Surrogate-model predictions

## Ni(001) on Sn-ended Zr2SnC(0001) (211 MAX structure)
estimated r2SCAN+rVV10 results
remark: this method has passed no lab check, and failed one on pairs that react
work of separation: 3.73 J/m²

## TiB2(10-12) on a BaB2O4(11-20) substrate
estimated r2SCAN+rVV10 results
remark: this method failed a lab check: work of separation
work of separation: 1.3 J/m²

## SiTe2(01-11) on a Te(10-10) substrate
estimated r2SCAN+rVV10 results
remark: this method failed a lab check: work of separation
work of separation: 0.22 J/m²

## ZrW2(110) on a NiSb2(010) substrate
estimated r2SCAN+rVV10 results
work of separation: 3.64 J/m²

## Hf2S(10-12) on a CaO2(001) substrate
estimated r2SCAN+rVV10 results
remark: this method failed a lab check: work of separation
work of separation: 7.19 J/m²

## AgMg(110) on a rock salt-type VN(110) substrate
estimated r2SCAN+rVV10 results
remark: this method has passed no lab check, and failed one on pairs that react
work of separation: 2.27 J/m²

## Pb(100) on a Zr2InN(10-10) substrate
estimated r2SCAN+rVV10 results
work of separation: 1.26 J/m²

## Mo5Ge3(110) on a CsCl(110) substrate
estimated r2SCAN+rVV10 results
remark: this method failed a lab check: work of separation
work of separation: 0.54 J/m²

## Bi2Te3(0001) on an AgGaTe2(101) substrate
estimated r2SCAN+rVV10 results
work of separation: 0.24 J/m²

## Pnma HfSi(110) on Pnma YF3(111)
estimated r2SCAN+rVV10 results
remark: this method failed a lab check: work of separation
work of separation: 0.95 J/m²

## P-31c Ti3O(0001) on P21/c Co2Al9(001)
estimated r2SCAN+rVV10 results
work of separation: 4.11 J/m²

## Pt3Sn(111) on a TiAl-terminated antiperovskite-type Ti3AlN(001) substrate
estimated r2SCAN+rVV10 results
remark: this method has passed no lab check, and failed one on pairs that react
work of separation: 3.73 J/m²

## Pnma PtGe(001) on F-43m GaAs(110)
estimated r2SCAN+rVV10 results
remark: this method failed a lab check: work of separation
work of separation: 1.12 J/m²

## TiAl(001) on a Dy(10-10) substrate
estimated r2SCAN+rVV10 results
work of separation: 2.94 J/m²

## Mo3B2(100) on a Ni3Se2(11-20) substrate
estimated r2SCAN+rVV10 results
work of separation: 4.9 J/m²

## YB2(10-11) on a TiGa3(112) substrate
estimated r2SCAN+rVV10 results
work of separation: 2.41 J/m²